These calculated values have been blurred a little, so none is exact

| formula | symmetry | system | theory | remark | result |
|---|---|---|---|---|---|
| corundum (Al2O3) | - | aluminum–oxygen divacancy (V_Al–V_O) | approximate HSE06 | v_Al–v_O(+3) can rearrange into a lower defect; the host may rearrange around v_Al–v_O(+3); the host may rearrange around v_Al–v_O(+2) | charge-state transition level (+3/+2) referenced to the VBM 0.34 eV |
| alpha-quartz SiO2 | - | hafnium–vacancy complex (Hf_Si–V_O) | approximate HSE06 | Hf_Si–v_O(+2) may not be converged | charge-state transition level (+2/0) referenced to the VBM 3.38 eV |
| monoclinic HfO2 | P21/c | Nb on Hf's site next to interstitial O | approximate HSE06 | - | charge-state transition level (-1/-2) referenced to the VBM 4.4 eV |
| 4H-SiC | P63mc | Al on Si's site next to interstitial F | approximate HSE06 | - | charge-state transition level (0/-2) referenced to the VBM 1.57 eV |